* CoLa₄GeSb [Cmcm]: ML-r²SCAN imaginary part of the dielectric constant due to interband transitions at 0.5 eV 35.2